Estimates, from a fitted model

Columns: ML-estimated transverse sound velocity v_T [km s⁻¹]; ML-estimated Debye temperature [K]
As$_5$Li$_3$Mn$_3$Te$_3$ 2.05 218
Eu$_2$MgSi$_2$ 2.64 280
NbOSe 2.49 259